- glassy Pb19Sb30Te32S19 (at.%): ML-r²SCAN (remark: a learned potential made the glass) εs 39.5
- glassy ZnO–HfO2 (59 mol% ZnO, 41 mol% HfO2): ML-r²SCAN (remark: a learned potential made the glass) εs 16.4
- glassy ZrO2–Bi2O3–BaO (45.4 mol% ZrO2, 22.7 mol% Bi2O3, 31.9 mol% BaO): ML-r²SCAN (remark: a learned potential made the glass) εs 18.8
- amorphous Sb42S58: ML-r²SCAN (remark: a learned potential made the glass) εs 19.7
- amorphous Si81Al19 oxynitride with 62% N: ML-r²SCAN (remark: a learned potential made the glass) εs 7.6
- glassy La2O3–HfO2–SiO2–Al2O3 (31.9 mol% La2O3, 35.5 mol% HfO2, 22.7 mol% SiO2, 9.9 mol% Al2O3): ML-r²SCAN (remark: a learned potential made the glass) εs 17.7
- amorphous Hf65La35 oxynitride with 46% N: ML-r²SCAN (remark: a learned potential made the glass) εs 24.8
- glassy Bi0.95Ca0.05O0.45N0.68: ML-r²SCAN (remark: a learned potential made the glass) εs 27.6
- amorphous In98Ca2 oxide: ML-r²SCAN (remark: a learned potential made the glass) εs 15.9
- glassy Al2O3–BaO–SiO2 (32.5 mol% Al2O3, 57 mol% BaO, 10.6 mol% SiO2): ML-r²SCAN (remark: a learned potential made the glass) εs 11.3
- glassy SiO2–Ta2O5–MgO (47.9 mol% SiO2, 22.7 mol% Ta2O5, 29.4 mol% MgO): ML-r²SCAN (remark: a learned potential made the glass) εs 9.6
- glassy B2O3–Na2O–SiO2–TiO2 (45.8 mol% B2O3, 20.8 mol% Na2O, 16.7 mol% SiO2, 16.7 mol% TiO2): ML-r²SCAN (remark: a learned potential made the glass) εs 5.88
- amorphous Sb20As19S43Se18: ML-r²SCAN (remark: a learned potential made the glass) εs 15.2
- glassy ZrO2-doped HfO2 (20 mol% ZrO2): ML-r²SCAN (remark: a learned potential made the glass) εs 20.3
- glassy HfO2–BaO–TiO2 (41 mol% HfO2, 39 mol% BaO, 20 mol% TiO2): ML-r²SCAN (remark: a learned potential made the glass) εs 15.8
- glassy SiO2–Al2O3–PbO (74.4 mol% SiO2, 22 mol% Al2O3, 3.7 mol% PbO): ML-r²SCAN (remark: a learned potential made the glass) εs 5.22
- glassy Ga7As16Se77 (at.%): ML-r²SCAN (remark: a learned potential made the glass) εs 10.4
- amorphous Bi74Al26 oxynitride with 25% N: ML-r²SCAN (remark: a learned potential made the glass) εs 22.6
- glassy SiO2–Li2O (96.4 mol% SiO2, 3.6 mol% Li2O): ML-r²SCAN (remark: a learned potential made the glass) εs 4.13
- glassy HfO2–TiO2–Nb2O5 (75.4 mol% HfO2, 19.9 mol% TiO2, 4.7 mol% Nb2O5): ML-r²SCAN (remark: a learned potential made the glass) εs 21.1
- glassy Ga2O3–In2O3–GeO2–SiO2 (27.1 mol% Ga2O3, 23.3 mol% In2O3, 28.6 mol% GeO2, 21.1 mol% SiO2): ML-r²SCAN (remark: a learned potential made the glass) εs 10.8
- amorphous As27Si5Te68: ML-r²SCAN (remark: a learned potential made the glass) εs 25.5
- amorphous As24Zr8Se45Te23: ML-r²SCAN (remark: a learned potential made the glass) εs 16.8
- glassy SiO2–GeO2–B2O3–P2O5 (36.7 mol% SiO2, 36.7 mol% GeO2, 15.2 mol% B2O3, 11.4 mol% P2O5): ML-r²SCAN (remark: a learned potential made the glass) εs 4.60